Machine-learning estimates, not calculations

{"formula": "ferroelectric orthorhombic HfO2", "case": "complex of a single C atom replacing O and substitutional Se on the O site at nearest-neighbour separation", "xc": "surrogate HSE06", "remark": "shallow levels aren't counted", "location of ε(-2/-4) above the valence band edge [eV]": 6.03}
{"formula": "GaN", "case": "Mn in interstitial configuration with charge +3, wurtzite", "xc": "ML-estimated r2SCAN", "migration barrier [eV]": 1.33}
{"formula": "4H-SiC", "case": "single Sc atom replacing Si directly beside interstitial Cr", "xc": "estimated HSE06", "binding energy (positive if they attract) (Fermi level at mid-gap) [eV]": 1.11}
{"formula": "alpha-Al2O3", "sg": "R-3c", "case": "nearest-neighbor pair of a vacant O site and Sb on the Al site", "xc": "ML-predicted HSE06", "fixed-charge binding energy for Sb_Al(0) + v_O(0) → Sb_Al–v_O(0) [eV]": 2}
{"formula": "monoclinic ZrO2", "sg": "P21/c", "case": "nearest-neighbour configuration of the F interstitial and the Cl interstitial", "xc": "ML-HSE06", "charge-conserving binding energy for Cl_i(+1) + F_i(-1) → Cl_i–F_i(0) [eV]": 0.78}
{"formula": "HfZrO4", "sg": "Pc", "case": "N_i interstitial beside Al replacing a Hf atom, an ordered alloy", "xc": "estimated HSE06", "remark": "shallow levels aren't counted", "ε(+1/0) − E_V [eV]": 2.58}